These calculated values have been blurred a little, so none is exact

monoclinic hafnium oxide, Sr–Nb complex (Sr_Hf–Nb_Hf) / approximate HSE06 (remark: the host may rearrange around Nb_Hf–Sr_Hf(+2); a lower state of Nb_Hf–Sr_Hf(+2) may be missing; the host may rearrange around Nb_Hf–Sr_Hf(+1)) / (+2/+1) thermodynamic transition level above the valence band edge 0.35 eV